# A fitted model's guesses for known or invented materials (not calculations)

ML-HSE run on amorphous Ga–Si–Te–Se–S (19 at.% Ga, 11 at.% Si, 47 at.% Te, 12 at.% Se and 11 at.% S) (remark: a learned potential made the glass) finished: predicted band gap excluding tail states = 1.7 eV
ML-r²SCAN+rVV10 run on cubic KZnF3(100)/orthorhombic LaOS(201) junction (remark: this method failed a lab check) finished: separation work = 1.2 J/m^2
ML-r²SCAN run on LuAlCO (P63mc), neutral C vacancy (V_C), C-rich finished: E_form = 3.3 eV
ML-r²SCAN+rVV10 with HSE06 band edges run on CuAu(101)–SrF2(110) (fluorite structure) interface finished: n-type Schottky barrier height = 4.4 eV